Estimated by a model fitted to DFT

At the ML-estimated r2SCAN meta-GGA level, diffusion of interstitial nitrogen in ZnTe (singly positive) shows a migration barrier of 0.76 eV.

According to ML-estimated HSE06 hybrid DFT, Sn on Ga's site next to interstitial Na in beta-Ga2O3 (C2/m) (remark: shallow levels aren't counted) has a (0/2+) transition level above the valence band of 4.13 eV.

At the surrogate HSE06 hybrid DFT level, As on N's site next to a vacancy of Al in wurtzite AlN (P63mc) shows a binding energy of the complex ((As_N-Va_Al)[-] from As_N[0] + Va_Al[-], positive means attraction) of 3.72 eV.

At the estimated HSE06 hybrid DFT level, Nb on Hf's site next to Se on O's site in monoclinic HfO2 (P21/c) shows a binding energy of the complex ((Nb_Hf-Se_O)[3+] from Nb_Hf[+] + Se_O[2+], positive means attraction) of -0.22 eV.

At the ML-estimated HSE06 hybrid DFT level, the tin–zinc complex (Sn_Ti–Zn_Ti) in anatase TiO2 shows a binding energy of the complex ((Sn_Ti-Zn_Ti)[+] from Sn_Ti[0] + Zn_Ti[+], positive means attraction) of 0.17 eV.

At the ML-predicted HSE06 hybrid DFT level, the beryllium–phosphorus complex (Be_In–P_O) in monoclinic InGaZnO4 (P2/m, #10) (ordered alloy) shows a binding energy of the complex (n-type limit, EF = Ec, positive means attraction) of 0.09 eV.

At the surrogate HSE06 hybrid DFT level, the carbon–iron complex (C_i–Fe_i) in h-BN shows a binding energy of the complex ((C_i-Fe_i)[+] from C_i[0] + Fe_i[+], positive means attraction) of 2 eV.

According to surrogate r2SCAN meta-GGA, diffusion of phosphorus-site fluorine via phosphorus vacancies in GaP (singly negative) has a migration barrier of 2.6 eV.

At the surrogate r2SCAN meta-GGA level, diffusion of interstitial rhenium in monoclinic ZrO2 (triply positive) shows a migration barrier of 3.05 eV.

At the ML-HSE06 hybrid DFT level, Au migration by the vacancy mechanism in SiC (F-43m) (3C, on C's site, paired with a vacancy of C, charge -1) shows a migration barrier of 5.38 eV.

At the ML-HSE06 hybrid DFT level, N on S's site next to Ti on W's site in 2H-WS2 (P63/mmc) shows a binding energy of the complex (neutral defects, positive means attraction) of 0.26 eV.

At the surrogate HSE06 hybrid DFT level, the bromine–tantalum complex (Br_N–Ta_Ga) in GaN (remark: shallow levels aren't counted) shows a (0/+) donor level above the valence band of 2.91 eV.

At the ML-HSE06 hybrid DFT level, the boron–fluorine complex (B_Ge–F_i) in Ge shows a binding energy of the complex (n-type limit, EF = Ec, positive means attraction) of -0.2 eV.

According to ML-estimated r2SCAN meta-GGA, diffusion of iridium-site scandium via iridium vacancies in Ir has a migration barrier of 2.53 eV.

According to ML-estimated HSE06 hybrid DFT, the potassium–silicon complex (K_W–Si_W) in 2H-WSe2 (remark: shallow levels aren't counted) has a (3-/2-) triple acceptor level above the valence band of 1.18 eV.

At the surrogate HSE06 hybrid DFT level, the aluminum–manganese complex (Al_Ga–Mn_Ga) in GaAs shows a binding energy of the complex ((Al_Ga-Mn_Ga)[0] from Al_Ga[0] + Mn_Ga[0], positive means attraction) of 0.05 eV.

According to estimated HSE06 hybrid DFT, Si on Al's site next to Zn on La's site in rhombohedral LaAlO3 (R-3c) (remark: shallow levels aren't counted) has a (2-/0) transition level above the valence band of 4.96 eV.

According to surrogate r2SCAN meta-GGA, diffusion of interstitial cadmium in rhombohedral LiTaO3 (doubly positive) has a migration barrier of 1.61 eV.

At the ML-estimated HSE06 hybrid DFT level, diffusion of interstitial cobalt in θ-Al2O3 (singly positive) shows a migration barrier of 0.27 eV.

At the ML-estimated r2SCAN meta-GGA level, Se migration by the vacancy mechanism in Co (P63/mmc) (hcp, on Co's site, paired with a vacancy of Co) shows a migration barrier of 0.85 eV.

According to surrogate HSE06 hybrid DFT, Te on O's site next to W on Si's site in Si2N2O (Cmc21) (remark: shallow levels aren't counted) has a (+/2+) double donor level above the valence band of 2.13 eV.

At the surrogate HSE06 hybrid DFT level, the titanium–chromium complex (Ti_In–Cr_i) in InP (remark: shallow levels aren't counted) shows a (2+/3+) triple donor level above the valence band of 0.03 eV.

According to surrogate HSE06 hybrid DFT, the arsenic–calcium complex (As_O–Ca_Zn) in ZnO has a binding energy of the complex ((As_O-Ca_Zn)[3+] from As_O[3+] + Ca_Zn[0], positive means attraction) of 0.54 eV.

At the ML-predicted HSE06 hybrid DFT level, Zr on Si's site next to interstitial C in α-quartz SiO2 (P3221) shows a binding energy of the complex ((Zr_Si-C_i)[+] from Zr_Si[0] + C_i[+], positive means attraction) of 0.52 eV.